Values estimated by a neural network for materials that may not exist

ML-r2SCAN run on intermetallic Pd4Au3Pb (I4mm) finished: plasma energy = 4.73 eV
ML-r²SCAN, quasi-harmonic to first order run on Th3Ga2Te2 (R-3m) finished: r²SCAN orientation-averaged coefficient of linear thermal expansion at 300 K = 10.0 ppm/K
ML-r2SCAN run on indium tungsten oxide In2WO6 (Pca21), neutral V_O defect, oxygen-rich environment finished: formation enthalpy = 4.25 eV
ML-r²SCAN+rVV10 run on tetragonal Zn3P2 (001) with an orthorhombic RuB2 (110) overlayer (remark: this method failed a lab check) finished: ideal work of separation (W_sep) = 1.61 J m⁻²
ML-HSE06 run on barium iron oxide Ba2Fe7O18 (P1) finished: ε_inf = 6.52
ML-HSE06 run on samarium orthoniobate (SmNbO4) (P21/c) finished: ε_inf = 4.58
ML-r²SCAN+rVV10 with HSE06 band edges run on tetragonal ZnF2 (110) contacted by orthorhombic YGe3 (010), fit 2 (remark: this method failed a lab check) finished: n-type SBH = 0.57 eV
ML-HSE06 run on rhombohedral PrOF(01-12) surface, from the bulk band edges (remark: 4f levels left out) finished: VBM depth below vacuum = 7.00 eV
ML-r²SCAN with HSE06 band edges run on RhTe on top of AlGaN2 (10-10) (remark: this method failed a lab check) finished: n-type SBH = 2.19 eV
ML-r²SCAN+U+rVV10 run on iron lanthanum thorium oxide FeLaThO6 (P21/c) finished: predicted VBM–CBM gap = 1.31 eV
ML-r2SCAN run on Ca2InTaO6 (P21/m) finished: static dielectric constant κ = 31.7
ML-r²SCAN with HSE06 band edges run on TiS on ZnO(10-10) (remark: this method failed a lab check) finished: n-type SBH = -0.21 eV